Compound & Space group & System & Functional & Result \\
\hline
Lu$_5$Sr$_3$ & P6$_3$/mcm & - & ML-r²SCAN & imaginary part of the interband dielectric function at 1 eV 27.1 \\
CsAgRuCl6 & P1 & - & ML-r²SCAN+rVV10 & magnetic moment per atom 0.001 μB per atom \\
Br$_3$KNi & P6$_3$/mmc & - & ML-r²SCAN+U+rVV10 & highest phonon frequency ω$_{max}$ 231 1/cm \\
S$_3$Sb$_2$ & P6$_1$ & at 300 K & ML-r²SCAN & lattice part of the thermal conductivity along c 0.88 W m-1 K-1 \\